ML estimates for possibly hypothetical materials

## Rh2MgIn (I4/mmm)
ML-GGA-PBEsol results
ρ(300 K): 3.77 uOhm cm

## a-B37Fe59Hf4
ML-r²SCAN results
remark: a learned potential made the glass
formation energy relative to the pure elements: -0.06 eV/atom